Machine-learning estimates for possibly hypothetical materials

formula  space group  theory  formation energy [eV/atom]
Ba$_8$Bi$_5$S  #82  ML-r2SCAN+rVV10  -1.3